ML-r2SCAN predicts that a neutral arsenic monovacancy in ordered InAs₀.₆P₀.₄ (space group Cmc2₁) (As-rich) has an E_f of 2.66 eV.

ML-HSE06 with spin–orbit coupling gives the In₀.₁₈₇₅Al₀.₁₂₅Ga₀.₆₈₇₅As₀.₇₅P₀.₂₅/Ge heterojunction (substrate: In₀.₃₁₂₅Ga₀.₆₈₇₅P(110)) (remark: this method failed a lab check) a conduction band offset of the second layer with respect to the first layer of -0.19 eV.